## ordered Al0.5In0.0625Ga0.4375As(11-20) in P3m1
ML-r2SCAN results
ionization energy: 5.37 eV